Estimates, from a fitted model

# ML-estimated polycrystalline shear modulus [GPa]; ML-estimated bulk modulus B [GPa]; ML-estimated melting temperature [kelvins]; ML-estimated average volume per atom [Å³]
Zn$_{0.74}$Fe$_{0.18}$Mg$_{0.08}$Al$_{1.95}$Co$_{0.05}$O$_4$ 100 210 2004 9.60
Na2CdSnTe4 9 20 942 31.3
Ca$_{0.12}$Mn$_{2.43}$Al$_{1.98}$Fe$_{0.47}$Si$_{2.95}$Ge$_{0.05}$O$_{12}$ 100 180 1685 9.83
ScRu$_3$ intermetallic 76 210 2077 14.97
Al1 Au1 B1 64 160 1341 13.35
lanthanum strontium aluminum oxide La$_2$SrAl$_2$O$_7$ 100 160 2085 12.10
N4 Si1 Ti1 Zn2 80 170 1819 11.18
Au5 Ge1 Ta2 39 180 1445 16.70
La$_{0.97}$Tb$_{0.03}$ intermetallic 14 27 1172 37.3
Gd2Nd3Ge4 (space group P41212) 39 69 1746 25.5
CaFe(CO3)2 41 100 1269 10.82
Al2 O12 Si3 Zn3 90 180 1778 9.52
Ti0.882Nb0.018Cr1.98Mo0.12 76 190 1842 13.73
V$_5$Cr intermetallic 50 160 1922 13.45
aluminum nickel boride AlNi$_3$B 79 190 1432 10.24
gadolinium magnesium silicide Gd$_2$MgSi$_2$ 58 77 1827 22.1